Learned estimates of DFT results (not first-principles results)

Task: estimate the ML-r2SCAN result for the (120) surface of YF3 (Pnma) (from the bulk band edges).
Answer: ionization potential (IP) 9.7 eV

Q: What does ML-r2SCAN give for the (110) surface of ScPtSb (F-43m) (from the bulk band edges)?
A: The ionization potential (IP) is 4.0 eV.

Task: estimate the ML-HSE06 result for the (112) facet of CdMgSe2 (P-4m2, #115) (from the bulk band edges).
Answer: ionization potential (IP) 6.6 eV

Q: What does ML-HSE06 give for the (110) facet of BeSb2Sn (I-42d, #122) (from the bulk band edges)?
A: The ionization potential (IP) is 4.8 eV.

Task: estimate the ML-r2SCAN+rVV10 result for the (10-12) facet of MgI2 (magnesium iodide) (P-3m1, #164) (from the bulk band edges).
Answer: ionization potential (IP) 6.7 eV

Task: estimate the ML-HSE06 result for the (201) facet of As3Ge2Rh5Tc2Ti5 (P-4m2, #115) (from the bulk band edges).
Answer: ionization potential (IP) 4.4 eV

Task: estimate the ML-r2SCAN result for the (100) facet of ZnO2 (zinc peroxide) (Pa-3, #205) (from the bulk band edges).
Answer: ionization potential (IP) 5.6 eV

Task: estimate the ML-r2SCAN+U+rVV10 result for the (10-17) facet of FeI3 (iron(III) iodide) (R-3, #148) (from the bulk band edges).
Answer: ionization potential (IP) 6.4 eV

Q: What does ML-HSE06 give for the (011) facet of BaMo2RuSe7 (P-1, #2) (from the bulk band edges)?
A: The ionization potential (IP) is 5.0 eV.

Task: estimate the ML-r2SCAN result for the (01-15) facet of GaPSZn (R3m, #160) (from the bulk band edges).
Answer: ionization potential (IP) 5.7 eV

Task: estimate the ML-r2SCAN result for the (100) facet of La2O4Zn (Pnma, #62) (from the bulk band edges).
Answer: ionization potential (IP) 4.8 eV

Task: estimate the ML-HSE06 result for the (100) surface of Mg2GeS4 (Cmcm) (from the bulk band edges).
Answer: ionization potential (IP) 7.4 eV

Task: estimate the ML-r2SCAN result for the (10-12) facet of Li3P (lithium phosphide) (P63/mmc, #194) (from the bulk band edges).
Answer: ionization potential (IP) 3.3 eV

Task: estimate the ML-HSE06 result for the (021) surface of InTaO4 (P2/c) (from the bulk band edges).
Answer: ionization potential (IP) 8.4 eV

Q: What does ML-HSE06 give for the (10-14) facet of CsTaF6 (cesium hexafluorotantalate) (R-3, #148) (from the bulk band edges)?
A: The ionization potential (IP) is 11.1 eV.

Task: estimate the ML-r2SCAN+U result for the (111) facet of CuO3Pr (Pnma, #62) (from the bulk band edges) (remark: 4f levels left out).
Answer: ionization potential (IP) 6.1 eV

Q: What does ML-HSE06 give for the (100) facet of YOF (yttrium oxyfluoride) (P21/c, #14) (from the bulk band edges)?
A: The ionization potential (IP) is 8.1 eV.

Task: estimate the ML-r2SCAN+rVV10 result for the (100) surface of Ca2GeS4 (P21) (from the bulk band edges).
Answer: ionization potential (IP) 5.8 eV

Task: estimate the ML-HSE06 result for the (011) facet of Br3RbSr (P1, #1) (from the bulk band edges).
Answer: ionization potential (IP) 7.4 eV

Task: estimate the ML-r2SCAN+rVV10 result for the (100) facet of FeTe2Tl (I4/mcm, #140) (from the bulk band edges).
Answer: ionization potential (IP) 5.2 eV

Task: estimate the ML-HSE06 result for the (10-10) surface of MgGe2O6 (P-31m) (from the bulk band edges).
Answer: ionization potential (IP) 9.1 eV

Task: estimate the ML-r2SCAN result for the (10-12) surface of BiTiSbO6 (P-31c) (from the bulk band edges).
Answer: ionization potential (IP) 6.6 eV

Q: What does ML-r2SCAN+U give for the (010) facet of As3F3O5 (Cc, #9) (from the bulk band edges)?
A: The ionization potential (IP) is 8.4 eV.

Task: estimate the ML-r2SCAN result for the (11-1) surface of Sr(BF4)2 (C2/m) (from the bulk band edges).
Answer: ionization potential (IP) 10.3 eV